Estimates, from a fitted model

For each compound: ML-estimated melting point [K]; ML-estimated Debye temperature θ_D [K]; ML-estimated volume per atom [Å³]
Ama2 BaCdSnSe4 1202 170 31.1
Y2Pb2O7 1842 410 13.57
CeIn 1500 180 29.7
Nb2Sn2Bi3F23 665 230 15.65
TbCdSiS4 1359 260 22.5
CaIBr 1024 150 36.8
LiHg2 644 140 19.82
Ni7H12Cl2 721 400 8.15
CsTeCN 544 110 31.4
RuSi2 1839 600 13.81
Yb8Te 1229 130 37.1
BO2 411 370 12.29
EuHO 1357 310 14.32
K2Sr2Al2SiGe2 1170 260 28.4
Cs2ZnO2 1000 180 23.0
Dy3CdCl11 835 190 25.8
IrBe3 2018 490 9.57
Hf3GeC2 2913 440 14.50
Imma C3Ge 1772 890 9.93
SrAs2 1307 240 25.9
LuBr3 1227 140 33.2
BaEr2Si6 1665 360 20.4
P63/mmc CrNiGe 1315 350 12.67
Bi2Pt3SeS 1016 130 21.6
GaH25C13Se4 384 220 10.93
EuSb2O4 1170 230 17.85
Al2VCr 1673 550 13.87
VI3O 632 130 30.7
HoS0.97O0.03 2537 270 20.1
CeSn2 1514 210 27.5
Sr(HO)2 1016 340 11.96
Ca5Sn3 1475 260 31.2